Calculated results with some random noise added

Compound; Symmetry; System; Theory; Remark; Result
monoclinic HfO2; -; tantalum substituting for hafnium beside tin replacing a hafnium atom; approximate HSE06; some electrons of Sn_Hf–Ta_Hf(-2) may be the host's own; binding energy (positive if they attract) (Sn_Hf(-2) + Ta_Hf(0) → Sn_Hf–Ta_Hf(-2)) 0.28 eV
4H-SiC; -; O on C's site next to a vacancy of Si; approximate HSE06; v_Si can rearrange into a lower defect; binding energy (positive if they attract) (O_C(+1) + v_Si(-1) → O_C–v_Si(0)) 4.53 eV
wurtzite GaN; P63mc; Sc at a Ga site beside Li substituting for Ga; approximate HSE06; -; -1/-2 level below the conduction band minimum 2.03 eV
monoclinic ZrO2; -; C_O-F_i pair; approximate HSE06; "C_O–F_i(0) can rearrange into a lower defect; the host may rearrange around C_O–F_i(0); C_O–F_i can rearrange into a lower defect; the host may rearrange around F_i(0); F_i can rearrange into a lower defect"; binding energy of the neutral pair 3.46 eV